Approximate values from a learned model for possibly hypothetical materials (not calculations):

ML-r2SCAN+rVV10 gives neutral Vac_{C} in C22H12Cl2 (P21/c) (carbon-rich environment) a formation energy of 0.35 eV.
ML-r2SCAN+rVV10 with HSE06 band edges predicts that the VSe2–monolayer MoSSe (S side down) interface (remark: this method failed a lab check) has an electron barrier of 0.77 eV.
ML-r2SCAN gives DyMg2Rh3 intermetallic (P4/mmm) a plasma frequency of 5.55 eV.
ML-r2SCAN+rVV10 with HSE06 band edges gives Sb_{Ge} in MgCdGe2N4 (I-4) (at the chemical potential limit most favorable to the defect) (remark: further charges may be stable) a formation energy with Fermi level in mid gap of 1.30 eV.
ML-r2SCAN+rVV10 gives a-Si0.68Al0.12Sr0.1B0.1O1.79 (remark: a learned potential made the glass) a formation energy of -3.00 eV/atom.
ML-r2SCAN predicts that LiBiP4O12 (P-3m1) (at 300 K) has an isotopically pure lattice thermal conductivity of 1.63 W/(m K).
ML-HSE06 gives interstitial Li in LiGaGe (F-43m) (remark: further charges may be stable) a transition level above valence band (+1/0) of 0.39 eV.
ML-r2SCAN with HSE06 band edges gives Mn_{Zr} in cubic zirconium tungstate (P213) (remark: further charges may be stable) a transition level above valence band (0/-1) of 2.67 eV.
ML-r2SCAN gives an ErS/SiGe(110) stack an interface energy of 0.62 J/m².
ML-r2SCAN+rVV10 with HSE06 band edges gives face-centered cubic Pt(100) deposited on tetragonal CsAgO(101) (remark: this method failed a lab check) an electron barrier of 1.21 eV.
ML-r2SCAN+rVV10 predicts that P63/mmc Tm(0001) on Pnma MgB4(001) (remark: this method failed a lab check) has a work of separation of 3.37 J/m².
ML-r2SCAN+rVV10 gives TiN(001) in contact with SrO-terminated SrTiO3(001) (cubic perovskite type) (remark: this method failed a lab check) a work of separation of 0.78 J/m².